| Compound | Functional | Remark | Electron barrier height [eV] |
|---|---|---|---|
| ErSb–diamond(111) interface | ML-r2SCAN with HSE06 band edges | this method failed a lab check; 4f levels left out | 4.05 |
| ZrNi2Ga–AlP(001) interface | ML-r2SCAN with HSE06 band edges | this method failed a lab check | 0.52 |
| Ni3Sn4–4H-SiC(0001) interface | ML-r2SCAN with HSE06 band edges | this method failed a lab check | 1.41 |
| ReSi–6H-SiC(0001) interface | ML-r2SCAN with HSE06 band edges | this method failed a lab check | 1.03 |
| VCoSi on In2AsP(001) | ML-r2SCAN with HSE06 band edges | this method failed a lab check | 0.00 |
| TaPd2–AlAs(001) interface | ML-r2SCAN with HSE06 band edges | this method failed a lab check | 0.91 |
| Y3Si5–4H-SiC(000-1) interface | ML-r2SCAN with HSE06 band edges | this method failed a lab check | 2.08 |
| Pd5B2 on Ge(110) | ML-r2SCAN with HSE06 band edges | this method failed a lab check | 0.60 |
| Mg3La–SiGe(110) interface | ML-r2SCAN with HSE06 band edges | this method failed a lab check | 0.62 |
| Zr2Ga–Si(111) interface | ML-r2SCAN with HSE06 band edges | this method failed a lab check | 0.32 |
| HfCo–GaN(000-1) interface | ML-r2SCAN with HSE06 band edges | this method failed a lab check | 0.60 |
| TiRe–AlGaN2(10-10) interface | ML-r2SCAN with HSE06 band edges | this method failed a lab check | 1.46 |
| Au–SiGe(110) interface | ML-r2SCAN with HSE06 band edges | this method failed a lab check | 0.82 |
| WN–InGaP2(001) interface | ML-r2SCAN with HSE06 band edges | this method failed a lab check | 0.64 |
| Ni2Ga3–4H-SiC(0001) interface | ML-r2SCAN with HSE06 band edges | this method failed a lab check | 1.30 |
| Ti5Si3–GaN(0001) interface | ML-r2SCAN with HSE06 band edges | this method failed a lab check | 0.25 |
| NiBi2–Cd2SeTe(001) interface | ML-r2SCAN with HSE06 band edges | this method failed a lab check | 0.11 |
| K–O-terminated diamond(110) interface | ML-r2SCAN with HSE06 band edges | this method failed a lab check | 3.34 |
| TiCu on Si(001), with segregated W | ML-r2SCAN with HSE06 band edges | this method failed a lab check | 0.32 |
| Hf2Pd–α-Ga2O3(0001) interface | ML-r2SCAN with HSE06 band edges | this method failed a lab check | -0.05 |
| ScPd2Ga–Ge(110) interface | ML-r2SCAN with HSE06 band edges | this method failed a lab check | 0.45 |
| VNi3 on ZnO(10-10) | ML-r2SCAN with HSE06 band edges | this method failed a lab check | -0.17 |
| TiNi2Ga–AlGaN2(10-10) interface | ML-r2SCAN with HSE06 band edges | this method failed a lab check | 1.61 |
| Be5Au–ZnO(10-10) interface | ML-r2SCAN with HSE06 band edges | this method failed a lab check | -0.40 |